melt-quenched amorphous W0.9Hf0.1O2.04N0.57
functional: ML-r2SCAN+rVV10
remark: a learned potential made the glass
density (d): 6.80 g cm⁻³